compound & functional & remark & eWF [eV] \\
\hline
a-ZrO$_{2}$ with a Ni$_{3}$Sc metal gate, with 4.5 O/nm² at the interface & ML-r²SCAN & a learned potential made the glass; this method failed a lab check & 4.04 \\
a-HfSiO$_{4}$ with a crystalline Cr$_{3}$Pt metal gate, with 7 O/nm² at the interface & ML-r²SCAN & a learned potential made the glass; this method failed a lab check & 5.41 \\
a-Al$_{2}$O$_{3}$ with a crystalline Zr$_{3}$TiC$_{4}$ metal gate & ML-r²SCAN & a learned potential made the glass; this method failed a lab check & 4.31 \\
a-HfO$_{2}$ with a crystalline NbTaN$_{2}$ metal gate & ML-r²SCAN & a learned potential made the glass; this method failed a lab check & 4.49 \\
a-HfSiO$_{4}$ with a crystalline Cu$_{3}$Ta metal gate & ML-r²SCAN & a learned potential made the glass; this method failed a lab check & 4.20 \\
a-HfO$_{2}$ with a crystalline Ta$_{3}$HfN$_{4}$ metal gate & ML-r²SCAN & a learned potential made the glass; this method failed a lab check & 4.45 \\
a-HfO$_{2}$ with an AlLu metal gate & ML-r²SCAN & a learned potential made the glass; this method failed a lab check & 3.35 \\
a-ZrO$_{2}$ with a SbZr metal gate, with 4.5 O/nm² at the interface & ML-r²SCAN & a learned potential made the glass; this method failed a lab check & 3.79 \\
a-ZrO$_{2}$ with a largely disordered Tl$_{3}$Ni metal gate & ML-r²SCAN & a learned potential made the glass; this method failed a lab check & 3.89 \\
a-Al$_{2}$O$_{3}$ with a largely disordered LuY metal gate & ML-r²SCAN & a learned potential made the glass; this method failed a lab check & 3.28 \\
a-Al$_{2}$O$_{3}$ with a La$_{3}$Au metal gate, with 7 O/nm² at the interface & ML-r²SCAN & a learned potential made the glass; this method failed a lab check & 3.24 \\
a-HfSiO$_{4}$ with a BiLa metal gate & ML-r²SCAN & a learned potential made the glass; this method failed a lab check & 3.64 \\